{"formula": "Dy3Ga5O12", "sg": "Ia-3d", "case": "at 300 K", "xc": "ML-r2SCAN", "median relaxation time of heat-carrying phonons [ps]": 28}
{"formula": "hexagonal Zn2InScO5", "sg": "P63/mmc, No. 194", "case": "temp. 300 K", "xc": "ML-r2SCAN", "median relaxation time of heat-carrying phonons [ps]": 23}
{"formula": "orthorhombic FrHg2H4Br3N2", "sg": "Pmma, No. 51", "case": "temp. 300 K", "xc": "ML-r2SCAN+rVV10", "median relaxation time of heat-carrying phonons [ps]": 4}
{"formula": "monoclinic LiTl3Pu2S6", "sg": "P21/m, No. 11", "case": "temp. 300 K", "xc": "ML-r2SCAN+rVV10", "median relaxation time of heat-carrying phonons [ps]": 5}
{"formula": "Sr3NF3", "sg": "Pm-3m", "case": "at 300 K", "xc": "ML-r2SCAN", "median relaxation time of heat-carrying phonons [ps]": 10}
{"formula": "trigonal MgWSiO6", "sg": "P312, No. 149", "case": "temp. 300 K", "xc": "ML-r2SCAN", "median relaxation time of heat-carrying phonons [ps]": 9}
{"formula": "Li2Tl2GeS4", "sg": "C222", "case": "at 300 K", "xc": "ML-r2SCAN+rVV10", "median relaxation time of heat-carrying phonons [ps]": 2.3}
{"formula": "Li2MnFePNO8", "sg": "P-1", "case": "at 300 K", "xc": "ML-r2SCAN+U", "median relaxation time of heat-carrying phonons [ps]": 5}
{"formula": "cubic sodium fluoride (NaF)", "sg": "Fm-3m, No. 225", "case": "temp. 300 K", "xc": "ML-r2SCAN", "median relaxation time of heat-carrying phonons [ps]": 5}
{"formula": "orthorhombic SrRh2Si2O7F2", "sg": "Ima2, No. 46", "case": "temp. 300 K", "xc": "ML-r2SCAN", "median relaxation time of heat-carrying phonons [ps]": 7}
{"formula": "K2GeSi3O9", "sg": "P63/m", "case": "at 300 K", "xc": "ML-r2SCAN", "median relaxation time of heat-carrying phonons [ps]": 6}
{"formula": "trigonal RbKZn2Sb2", "sg": "P-3m1, No. 164", "case": "temp. 300 K", "xc": "ML-r2SCAN", "median relaxation time of heat-carrying phonons [ps]": 10}
{"formula": "monoclinic Sr3CoRuO6", "sg": "C2/c, No. 15", "case": "temp. 300 K", "xc": "ML-r2SCAN+U", "median relaxation time of heat-carrying phonons [ps]": 6}
{"formula": "orthorhombic KLi2BO3", "sg": "Fdd2, No. 43", "case": "temp. 300 K", "xc": "ML-r2SCAN", "median relaxation time of heat-carrying phonons [ps]": 1.9}
{"formula": "cubic Sr6GeO8", "sg": "Fm-3m, No. 225", "case": "temp. 300 K", "xc": "ML-r2SCAN", "median relaxation time of heat-carrying phonons [ps]": 12}
{"formula": "BaLa2CoS5", "sg": "I4/mcm", "case": "at 300 K", "xc": "ML-r2SCAN", "median relaxation time of heat-carrying phonons [ps]": 8}
{"formula": "tetragonal Ga2TeP4", "sg": "I4/m, No. 87", "case": "temp. 300 K", "xc": "ML-r2SCAN", "median relaxation time of heat-carrying phonons [ps]": 60}
{"formula": "tetragonal Al7Fe4Bi6H7O29", "sg": "P-4, No. 81", "case": "temp. 300 K", "xc": "ML-r2SCAN+U", "median relaxation time of heat-carrying phonons [ps]": 18}
{"formula": "rhombohedral Mg2MnPtO6", "sg": "R3, No. 146", "case": "temp. 300 K", "xc": "ML-r2SCAN+U", "median relaxation time of heat-carrying phonons [ps]": 24}
{"formula": "Cs3AsICl3O", "sg": "P3m1", "case": "at 300 K", "xc": "ML-r2SCAN+rVV10", "median relaxation time of heat-carrying phonons [ps]": 5}
{"formula": "trigonal ScGaTeO6", "sg": "P-31c, No. 163", "case": "temp. 300 K", "xc": "ML-r2SCAN", "median relaxation time of heat-carrying phonons [ps]": 13}
{"formula": "CdPt(BO3)2", "sg": "Cmce", "case": "at 300 K", "xc": "ML-r2SCAN", "median relaxation time of heat-carrying phonons [ps]": 25}
{"formula": "monoclinic SrTeSe4", "sg": "P2/m, No. 10", "case": "temp. 300 K", "xc": "ML-r2SCAN+rVV10", "median relaxation time of heat-carrying phonons [ps]": 8}
{"formula": "HgPdP2Se7", "sg": "C2/c", "case": "at 300 K", "xc": "ML-r2SCAN", "median relaxation time of heat-carrying phonons [ps]": 10}
{"formula": "tetragonal silver aluminium oxide (AgAlO2)", "sg": "I-42d, No. 122", "case": "temp. 300 K", "xc": "ML-r2SCAN", "median relaxation time of heat-carrying phonons [ps]": 1.2}
{"formula": "monoclinic Sr7Cu8SnO16", "sg": "Cm, No. 8", "case": "temp. 300 K", "xc": "ML-r2SCAN+U", "median relaxation time of heat-carrying phonons [ps]": 6}
{"formula": "Cs3SnO3", "sg": "P-1", "case": "at 300 K", "xc": "ML-r2SCAN+U", "median relaxation time of heat-carrying phonons [ps]": 5}
{"formula": "trigonal SiW2Te2S4", "sg": "P3, No. 143", "case": "temp. 300 K", "xc": "ML-r2SCAN+rVV10", "median relaxation time of heat-carrying phonons [ps]": 49}
{"formula": "γ-lead tetragermanate", "case": "temp. 300 K", "xc": "ML-r2SCAN", "median relaxation time of heat-carrying phonons [ps]": 4}
{"formula": "rhombohedral RhBiF6", "sg": "R-3, No. 148", "case": "temp. 300 K", "xc": "ML-r2SCAN", "median relaxation time of heat-carrying phonons [ps]": 6}
{"formula": "hexagonal LiCuS", "sg": "P63/mmc, No. 194", "case": "temp. 300 K", "xc": "ML-r2SCAN", "median relaxation time of heat-carrying phonons [ps]": 5}
{"formula": "tetragonal CuInTeO6", "sg": "P42nm, No. 102", "case": "temp. 300 K", "xc": "ML-r2SCAN", "median relaxation time of heat-carrying phonons [ps]": 17}